crystalline W3TaC4 on a-HfO2, with 4.5 interfacial O atoms per nm² by ML-DFT-r2SCAN (remark: a learned potential made the glass) → unrelaxed Wad 3.11 J m-2
InTa on a-ZrO2 by ML-DFT-r2SCAN (remark: a learned potential made the glass) → unrelaxed Wad 0.72 J m-2
largely disordered Re3Ca on amorphous ZrO2 by ML-DFT-r2SCAN (remark: a learned potential made the glass) → unrelaxed Wad 4.24 J m-2
Mg3Au on a-ZrO2, with 4.5 interfacial O atoms per nm² by ML-DFT-r2SCAN (remark: a learned potential made the glass) → unrelaxed Wad 3.54 J m-2
W3Zn on a-Al2O3 by ML-DFT-r2SCAN (remark: a learned potential made the glass) → unrelaxed Wad 1.53 J m-2
BeTa on a-Al2O3 by ML-DFT-r2SCAN (remark: a learned potential made the glass) → unrelaxed Wad 2.82 J m-2
crystalline Hf3TaC4 on amorphous ZrO2 by ML-DFT-r2SCAN (remark: a learned potential made the glass) → unrelaxed Wad 2.15 J m-2
largely disordered AuNi on amorphous HfO2 by ML-DFT-r2SCAN (remark: a learned potential made the glass) → unrelaxed Wad 1.18 J m-2
NiSb on a-HfSiO4 by ML-DFT-r2SCAN (remark: a learned potential made the glass) → unrelaxed Wad 0.08 J m-2
largely disordered BaAg on a-Al2O3, with 2 interfacial O atoms per nm² by ML-DFT-r2SCAN (remark: a learned potential made the glass) → unrelaxed Wad 2.42 J m-2
AuCo on amorphous SiO2 by ML-DFT-r2SCAN (remark: a learned potential made the glass) → unrelaxed Wad 0.07 J m-2
Al3Pt on a-HfO2 by ML-DFT-r2SCAN (remark: a learned potential made the glass) → unrelaxed Wad 2.19 J m-2